This document contains no calculations or measurements, only machine-learned estimates of what each named method would give. Some random noise has been added.

[ML-DFT-r2SCAN] The minimum segregation energy (interface minus semiconductor interior, at the most favourable site) for the Zr interstitial placed at the Au-on-Ge(100) interface (remark: an idealized interface) is -3.9 eV.
Our ML-DFT-r2SCAN estimate of the interface segregation energy (lowest-energy interface site minus semiconductor bulk site) for TiSb on Si(100) with one Ge atom in place of a host Si atom at the interface (remark: an idealized interface) is about 0.04 eV.
For NbAl3 on Si(100) with one Bi atom in place of a host Si atom at the interface (remark: an idealized interface), the segregation energy at the ML-DFT-r2SCAN level of theory is -0.57 eV.
The ML-DFT-r2SCAN value of the solute segregation energy (energy with the dopant at its preferred interface site less that with it in the semiconductor) for a single Te atom replacing Si at the YIn3/Si(110) interface (remark: an idealized interface) is -2.9 eV.
For an extra Al atom between lattice sites at the interface between PdSi and Ge(100) (remark: an idealized interface), the segregation energy expected from ML-DFT-r2SCAN is -3.5 eV.
The entry for one Te atom in place of a host Si atom at an interface site in the La/Si(100) stack (remark: an idealized interface) records the ML-DFT-r2SCAN segregation energy (final minus initial energy as the dopant leaves the semiconductor interior for the best interface site) as -2.9 eV.
Method: ML-DFT-r2SCAN; property: bulk-to-interface segregation energy; structure: one C atom in place of a host Si atom at the interface between a-HfTiO4 and Si(100) (remark: an idealized interface; a learned potential made the glass); value: about -1.15 eV.
The value we adopt for the ML-DFT-r2SCAN dopant segregation energy of one Zn atom in an interstitial position at the plane of contact between YRh2 and SiGe(100) (remark: an idealized interface) is -1.75 eV.
